Machine-learning estimates, not calculations

When F replacing an As atom paired with a N atom at an interstitial site in ZB GaAs is calculated with surrogate HSE06, the binding energy (positive if they attract) (Fermi level at mid-gap) is 2.25 eV.
When substitutional O on the N site immediately neighbouring Ga occupying one N site in hexagonal GaN is calculated with ML-HSE06, the binding energy of the complex formed via Ga_N(-1) + O_N(+1) → Ga_N–O_N(0) is 0.54 eV.
We ran surrogate HSE06 on a complex of the Cr_i defect and a single Br atom replacing N at nearest-neighbour separation in beta-Si3N4 and found that its energy lowering upon pairing, Br_N(+2) + Cr_i(+1) → Br_N–Cr_i(+3) is -1.13 eV.
We ran estimated HSE on interstitial O next to interstitial vanadium (V, which isn't a vacancy) in diamond cubic Si in Fd-3m and found that its binding energy (positive if they attract) (O_i(0) + vanadium_i(0) → O_i–vanadium_i(0)) is 0.66 eV.
When a complex of a C atom occupying a B site and Li substituting for B in hexagonal BN is calculated with ML-HSE06, the charge-conserving binding energy for C_B(+1) + Li_B(0) → C_B–Li_B(+1) is 1.21 eV.
We ran ML-HSE06 on a complex of Li in place of one Al atom and Mn on the Al site in wurtzite AlN and found that its reaction energy gain for Li_Al(-2) + Mn_Al(0) → Li_Al–Mn_Al(-2) is 0.35 eV.
When interstitial Be immediately neighbouring the Zn_Zr substitutional defect in monoclinic ZrO2 is calculated with ML-estimated HSE06, the complex binding energy for total charge 0 is 1.86 eV.
We ran ML-estimated HSE06 on the Cl_F-Nb_Ca complex in fluorite CaF2 and found that its binding energy (positive if they attract) (Cl_F(0) + Nb_Ca(0) → Cl_F–Nb_Ca(0)) is 0.75 eV.
When Ga on Si's site next to Sr on Si's site in α-quartz SiO2 is calculated with ML-HSE06, the reaction energy gain for Ga_Si(-1) + Sr_Si(0) → Ga_Si–Sr_Si(-1) is 1.08 eV.
When Ca in place of one La atom paired with interstitial Li in rhombohedral LaAlO3 is calculated with surrogate HSE06, the complex binding energy, Ca_La(0) + Li_i(+1) → Ca_La–Li_i(+1) is 0.27 eV.
When the Ge_La-Ta_La complex in hexagonal La2O3 in P-3m1 is calculated with ML-HSE06, the energy released by the reaction Ge_La(-1) + Ta_La(0) → Ge_La–Ta_La(-1) is 0.97 eV.
When Mo on the Be sublattice and one Mg atom in place of a host Be atom on neighbouring sites in wurtzite BeO is calculated with estimated HSE06, the binding energy (attraction positive) for Mg_Be(0) + Mo_Be(0) → Mg_Be–Mo_Be(0) is 0.36 eV.
When F on O's site next to Te on O's site in monoclinic HfO2 is calculated with surrogate HSE06, the pair binding energy at total charge +3 is 0.03 eV.
When a vacancy left by a missing N atom paired with Cl occupying one N site at nearest-neighbour distance in orthorhombic Si2N2O is calculated with ML-HSE06, the binding energy (positive if they attract) (Cl_N(-2) + v_N(-1) → Cl_N–v_N(-3)) is 0.29 eV.
When one W atom in place of a host Al atom and Hf on the Al sublattice side by side in theta-Al2O3 is calculated with ML-predicted HSE06, the neutral complex dissociation energy is 0.99 eV.
We ran surrogate HSE06 on the nearest-neighbour pair of substitutional Ta on the Ga site and Se occupying one P site in zinc-blende GaP and found that its charge-conserving binding energy for Se_P(+1) + Ta_Ga(+2) → Se_P–Ta_Ga(+3) is -0.97 eV.
We ran ML-predicted HSE06 on the nearest-neighbour configuration of a single N atom replacing O and the Cd-on-Sn substitution in litharge-type SnO and found that its energy released by the reaction Cd_Sn(0) + N_O(-1) + h⁺ → Cd_Sn–N_O(0) is 0.34 eV.
We ran ML-HSE06 on Na on the In site paired with interstitial Fe in InGaZnO4 in P2/m (an ordered alloy) and found that its binding energy (Fermi level at mid-gap) is 2.47 eV.
We ran ML-HSE06 on the Cd_Ga-Li_i pair in β-Ga2O3 in C2/m and found that its energy released by the reaction Cd_Ga(+1) + Li_i(+1) → Cd_Ga–Li_i(+2) is -0.03 eV.
When an extra, interstitial H atom beside a Ti_Ge substitution in germanium is calculated with surrogate HSE06, the pair binding energy (Ti_Ge(0) + H_i(-1) → Ti_Ge–H_i(-1)) is 0.51 eV.
When N substituting for O paired with the Na_Hf substitutional defect at nearest-neighbour distance in hafnon (HfSiO4) is calculated with ML-HSE06, the reaction energy gain for N_O(+2) + Na_Hf(-1) → N_O–Na_Hf(+1) is 3.91 eV.
We ran ML-HSE06 on Pd occupying one Si site and Pd substituting for Si on neighbouring sites in 4H-SiC in P63mc and found that its binding energy of the complex formed via Pd_Si(-1) + Pd_Si(-1) → Pd_Si–Pd_Si(-2) is -0.09 eV.
We ran estimated HSE06 on the V_S defect and a single Zr atom replacing Mo side by side in 2H-MoS2 in P63/mmc and found that its association energy for Zr_Mo(-2) + v_S(0) + 2 h⁺ → Zr_Mo–v_S(0) is 0.52 eV.
When a complex of substitutional S on the O site and a single In atom replacing Cu at nearest-neighbour separation in Cu2O in Pn-3m is calculated with ML-HSE06, the binding energy (positive if they attract) (In_Cu(0) + S_O(0) → In_Cu–S_O(0)) is -0.05 eV.